# Output of a DFT surrogate for materials that may not exist

ML-HSE06 run on K3Ge(NO3)F6 (P63/mmc) finished: electronic permittivity = 2.0
ML-HSE06, on the structure from r2SCAN run on LuSnPWO8 (P2/c) finished: electronic permittivity = 3.7